Compound & Theory & Unrelaxed work of adhesion [J/m2] \\
\hline
1L-BiOI supported on Rh(111) & ML-r2SCAN+rVV10 & 0.82 \\
1L-α-In2Se3 (octahedral In down) supported on Pb(111) & ML-r2SCAN+rVV10 & 0.52 \\